crystal, symmetry, case, theory, remark, formation energy with Fermi level in mid gap [eV]
Hf2TeS6, C2/m, "hydrogen in an interstitial position, optimal growth conditions for forming the defect", ML-r2SCAN+rVV10 with HSE06 band edges, further charges may be stable, 0.88
SrY2S4, Cmcm, "Zr on Y's site, in the growth that favours it most", ML-r2SCAN+rVV10 with HSE06 band edges, further charges may be stable, -0.67
ordered Mg0.25Zn0.75S, P-43m, "iron dopant on a zinc site, optimal growth conditions for forming the defect", ML-r2SCAN with HSE06 band edges, further charges may be stable, 0.23
AgGaSeS, I2_12_12_1, "vacant selenium site, optimal growth conditions for forming the defect", ML-r2SCAN+rVV10 with HSE06 band edges, further charges may be stable, 1.80